Estimates from a network trained on simulations:

Compound; Symmetry; Case; Functional; Remark; ΔEf(q = +2) with the Fermi energy at the VBM [eV]
orthorhombic Hg₂MgS₃; Imm2, orthorhombic; mercury-on-magnesium antisite, growth conditions most conducive to defect formation; ML-r²SCAN with HSE06 band edges; further charges may be stable; 0.08
Be3Te2S; Cc; Te on Be's site, in the growth that favours it most; ML-r²SCAN+rVV10 with HSE06 band edges; further charges may be stable; 1.85
natrotantite (Na₂O₁₁Ta₄); -; nitrogen-for-oxygen substitution, growth conditions most conducive to defect formation; ML-r²SCAN with HSE06 band edges; further charges may be stable; -2.09
orthorhombic lanthanum aluminum oxide; Pnma, orthorhombic; nitrogen-for-oxygen substitution, growth conditions most conducive to defect formation; ML-r²SCAN with HSE06 band edges; further charges may be stable; -0.46
monoclinic Bi₆O₁₆P₂Th; C2, monoclinic; bismuth interstitial, growth conditions most conducive to defect formation; ML-r²SCAN with HSE06 band edges; further charges may be stable; -1.18
orthorhombic Ca₃Lu₆O₂₁Ta₂Ti₂; Ibam, orthorhombic; cobalt-for-calcium substitution, growth conditions most conducive to defect formation; ML-r²SCAN with HSE06 band edges; further charges may be stable; -1.97
triclinic ordered Hf₀.₈₇₅Zr₀.₁₂₅O₂; P1̄, triclinic; hafnium vacancy, growth conditions most conducive to defect formation; ML-r²SCAN with HSE06 band edges; further charges may be stable; 5.08
titanite-type AlCaO₅Ta; -; magnesium-for-aluminum substitution, growth conditions most conducive to defect formation; ML-r²SCAN with HSE06 band edges; further charges may be stable; 0.74